ML-DFT-r2SCAN predicts that a (110) slab of tetragonal CrSnGeO6 (space group P42nm, no. 102) has an E_vac − E_VBM of 6.92 eV.
ML-DFT-r2SCAN gives the point defect V_{O}^{0} in monoclinic Ca4Nb5O15 (space group C2/c, no. 15) (at the O-rich extreme) a formation enthalpy of 6.16 eV.
ML-r2SCAN+rVV10 with HSE06 band edges gives the interface between Rh(111) and fluorite-type ThO2(111) a Schottky barrier to the conduction band of 2.88 eV.
ML-DD-RSH-CAM predicts that interstitial Sr in BaSrMoO5 (space group P-1) (remark: further charges may be stable) has a (0/+1) level relative to the valence band maximum of 4.97 eV.
ML-DFT-r2SCAN predicts that orthorhombic ordered ThGe0.125Si0.875 (space group Cmc21, no. 36) has a formation enthalpy of -0.74 eV/atom.
ML-DFT-r2SCAN gives NiP3 on AlN(10-10) a specific interfacial energy of 2.10 J m-2.
ML-DFT-r2SCAN gives tetragonal YGaSn2 (space group P4/nmm, no. 129) (remark: without LO-TO splitting) a highest phonon wavenumber at q = 0 (without LO–TO splitting) of 180 cm⁻¹.
an ML model of the study of adsorption in HSE06+D4 (starting from r2SCAN's structures) gives a (100) slab of monoclinic ScGaO3 (space group C2/m, no. 12) a F adsorption energy (HSE06+D4) of 2.43 eV.
ML-r2SCAN+rVV10 predicts that F-43m GaAs(110) on Fm-3m ZrN(100) (remark: this method failed a lab check) has an interfacial work of separation of 1.19 J m-2.
ML-DFT-r2SCAN gives beta-K2SO4-type Tl2SeO4 a bulk elastic modulus of 23.6 GPa.
an ML model of the study of adsorption in HSE06 (starting from r2SCAN's structures) predicts that a (01-11) slab of EuGe2-type SrGe2 has an energy of sulfur adsorption with the Heyd–Scuseria–Ernzerhof (HSE06) functional of -1.27 eV.
ML-r2SCAN+rVV10 with HSE06 band edges predicts that the Tm(0001)/AlN(10-10) contact (remark: this method failed a lab check; 4f levels left out) has a Schottky barrier to the conduction band of 2.30 eV.
ML-HSE06 + SOC gives the interface of GaAs0.5Sb0.5 with Zn0.75Cd0.25S0.4375Se0.5625 (substrate: GaAs(001)) (remark: this method failed a lab check) a CBO (second layer − the first layer) of -0.26 eV.
ML-RPBE predicts that a (011) slab of orthorhombic Ba3Rh (space group Immm, no. 71) has a RPBE ΔE_ads(*H) of -0.44 eV.
ML-DFT-r2SCAN predicts that monoclinic AgScW2O8 (space group P2/c, no. 13) has an ε(0) of 16.6.
ML-r2SCAN+rVV10 with HSE06 band edges gives the ZrGe2(010)/Bi2SiO5(110) contact (remark: this method failed a lab check) a Schottky barrier to the conduction band of 0.69 eV.
ML-DFT-PBEsol predicts that a (10-13) slab of hexagonal SrPd5 (space group P6/mmm, no. 191) has a WF of 4.19 eV.
ML-r2SCAN+rVV10 with HSE06 band edges predicts that monolayer HfS2 supported on Co(10-10) (remark: this method failed a lab check) has a Schottky barrier to the conduction band of 0.37 eV.
ML-DFT-HSE06 gives the point defect Al_{Zn} in orthorhombic HgZn2Se2S (space group Cmc21, no. 36) (remark: further charges may be stable) a (0/+1) level relative to the valence band maximum of 1.70 eV.
ML-DFT-r2SCAN gives rhombohedral ZnAlSbS (space group R3m, no. 160) an optical dielectric constant calculated with r2SCAN of 7.74.
ML-DFT-HSE06 gives amorphous As87Ta13 oxide (remark: a learned potential made the glass) a predicted E_gap (incl. tail states) of 4.40 eV.
ML-DFT-HSE06 gives rhombohedral CaY2HfO6 (space group R3, no. 146) a predicted bandgap energy of 6.34 eV.
ML-DFT-r2SCAN gives amorphous HfO2 with a La3Nb metal gate, with 7 O/nm² at the interface (remark: a learned potential made the glass; this method failed a lab check) an effective work function of 3.27 eV.
ML-DFT-r2SCAN gives trigonal Ca3HfFe8 (space group P3m1, no. 156) a modulus of rigidity of 42.4 GPa.